Estimates, from a fitted model

# ML-estimated fundamental band gap [electron volts]; ML-estimated modulus of compression [GPa]; ML-estimated Young's modulus E [GPa]; ML-estimated volume per atom [Å³]; ML-estimated highest Raman-active frequency [cm⁻¹]
Cs6InSe4Cl | 2.88 15.7 18.3 40.6 215
NiPb2I4Br2 | 1.78 17.5 21.5 34.3 201
Mn0.58Fe0.42TiO3 | 1.73 160 169 10.82 709
NaScSnS4 | 2.06 44.4 52 22.8 375
Cu2SiNiS4 | 1.41 82 86 17.44 507
WS1.12Se0.88 | 1.86 56 97 18.81 425
Cs2Pt0.95Ge0.05Cl6 | 2.19 11.8 16.4 29.5 345
Cu0.2Sb0.4Bi1.6Te2S | 0.39 36.8 44.3 30.2 217